bilayer ZrTeSe was studied in ML-r²SCAN+rVV10 (remark: this method failed a lab check), where its work of separation equals 0.295 J/m².
Within ML-r²SCAN, In$_{2}$Si$_{3}$Te$_{2}$P$_{2}$O$_{3}$ (No. 9) is found to have an electronic permittivity by r2SCAN of 6.80.